Surrogate-model predictions

With ML-HSE06, we obtain for Mo on As's site in CuGa2AsTe2 (I-4m2) (remark: further charges may be stable) a (0/-) acceptor level above the valence band of 0.5 eV.
Calculations on trigonal ordered HgTe0.8S0.2 (P3m1) with ML-evGW0 yield a predicted band-gap energy of 0.1 eV.
Calculations on Rb2CeBr6 (Fm-3m) with ML-r²SCAN+rVV10 yield a predicted band-gap energy of 1.5 eV.
With ML-r2SCAN, we obtain for orthorhombic Fe4GaPd5 (Pmmm) an E_form of -0.2 eV/atom.